formula & space group & method & remark & minimal lattice thermal conductivity (k$_{min}$) [W m-1 K-1] \\
\hline
IrHf$_4$ & No. 15 & ML-r²SCAN & probably metallic, and in good metals electrons carry most of the heat & 0.56 \\
K$_3$Cu$_2$As$_5$Se$_{16}$N$_2$ & No. 2 & ML-r²SCAN+rVV10 & - & 0.33 \\